Properties predicted by machine learning

ML-r2SCAN meta-GGA gives orthorhombic Mg2ZnSnRh [Immm] a spectral reflectance R(λ) at 450 nm of 51.1 %. ML-r2SCAN meta-GGA gives ScTl2 [P63/mmc] a spectral reflectance R(λ) at 450 nm of 56.2 %.